Neural-network predictions for known or invented materials (not first-principles results):

InAl7N8 (space group Cm), N migration by the vacancy mechanism, charge: -3, path: the easiest | ML-r2SCAN on a learned potential's paths | migration barrier E<sub>m</sub>: 2.68 eV
Bi<sub>11</sub>Sb<sub>3</sub>Te<sub>21</sub> (space group #166), bismuth vacancy hopping, ion charge: 3, path: the easiest | ML-HSE06 on a learned potential's paths | migration barrier E<sub>m</sub>: 1.53 eV
Ag2CdGeSe4 (space group Pmn21), Ag migration by the interstitial mechanism, charge: 1, path: the easiest | ML-HSE06 on a learned potential's paths | migration barrier E<sub>m</sub>: 0.22 eV
Al<sub>3</sub>MoO<sub>6</sub> (space group #206), oxygen vacancy hopping, ion charge: -2, path: the easiest | ML-r2SCAN+U on a learned potential's paths | migration barrier E<sub>m</sub>: 1.32 eV
NiTi<sub>2</sub>O<sub>5</sub> (space group #63), nickel vacancy hopping, ion charge: 2, path: the easiest | ML-HSE06 on a learned potential's paths | migration barrier E<sub>m</sub>: 1.29 eV
KThTe<sub>2</sub>F (space group #11), potassium vacancy hopping, ion charge: 1, path: the easiest | ML-r2SCAN+rVV10 on a learned potential's paths | migration barrier E<sub>m</sub>: 0.80 eV
RhDyAsS (space group #160), sulfur interstitial migration, path: the easiest | ML-r2SCAN+rVV10 on a learned potential's paths | migration barrier E<sub>m</sub>: 0.64 eV
SrTa<sub>4</sub>O<sub>11</sub> (space group #182), strontium vacancy hopping, ion charge: 2, path: the easiest | ML-r2SCAN on a learned potential's paths | migration barrier E<sub>m</sub>: 2.36 eV
ScVO<sub>4</sub> (space group #63), scandium vacancy hopping, ion charge: 3, path: the easiest | ML-r2SCAN on a learned potential's paths | migration barrier E<sub>m</sub>: 1.89 eV
CaZrTiO<sub>5</sub> (space group #2), calcium vacancy hopping, ion charge: 2, path: the easiest | ML-r2SCAN on a learned potential's paths | migration barrier E<sub>m</sub>: 2.12 eV
CdP<sub>4</sub> (space group #14), cadmium interstitial migration, ion charge: 2, path: the easiest | ML-HSE06 on a learned potential's paths | migration barrier E<sub>m</sub>: 0.43 eV
Bi<sub>2</sub>Te<sub>2</sub>S (space group #166), sulfur vacancy hopping, ion charge: -2, path: the easiest | ML-HSE06 on a learned potential's paths | migration barrier E<sub>m</sub>: 1.46 eV
Zn<sub>2</sub>GeO<sub>4</sub> (space group #74), zinc vacancy hopping, ion charge: 2, path: the easiest | ML-r2SCAN on a learned potential's paths | migration barrier E<sub>m</sub>: 0.18 eV
ordered ZnGe<sub>0.5</sub>Si<sub>0.5</sub>N<sub>2</sub> (space group #82), zinc vacancy hopping, ion charge: 2, path: the easiest | ML-r2SCAN on a learned potential's paths | migration barrier E<sub>m</sub>: 1.23 eV
Fe<sub>2</sub>CuF<sub>7</sub> (space group #141), fluorine interstitial migration, ion charge: -1, path: the easiest | ML-r2SCAN on a learned potential's paths | migration barrier E<sub>m</sub>: 0.24 eV
EuNb2O6 (space group Pbam), Eu migration by the interstitial mechanism, charge: 2, path: the easiest | ML-r2SCAN on a learned potential's paths | migration barrier E<sub>m</sub>: 2.25 eV